Q: What does ML-r2SCAN+rVV10 shifted to the HSE06 gap give for monoclinic NaCaTaCl6F2 (C2/c, no. 15)?
A: The α_direct at λ = 589 nm is 0.0 per μm.

Task: estimate the ML-r2SCAN+rVV10 result for orthorhombic dysprosium tribromide(010) surface (Cmcm, no. 63) (remark: 4f levels left out).
Answer: predicted E_gap at the surface 3.06 eV

Q: What does ML-r2SCAN give for Ba6CuNiO8 (P63/m)?
A: The c-axis hole effective mass is 2.90 mₑ.

Q: What does ML-r2SCAN+rVV10 give for Cu22Ag11Sb3 (C2/m)?
A: The vibrational contribution to the free energy at 1000 K is -453 meV/atom.